Properties predicted by machine learning for possibly hypothetical materials (not first-principles results):

ML-r2SCAN gives a neutral oxygen monovacancy in Ca1 Cd1 In4 Mg2 O10 (space group Cmcm, No. 63) (in the oxygen-rich limit) a formation energy of 4.1 eV.
ML-r2SCAN gives a neutral oxygen monovacancy in Hf13 Mo3 O16 (space group Pm-3m, No. 221) (in the oxygen-rich limit) a formation energy of 4.7 eV.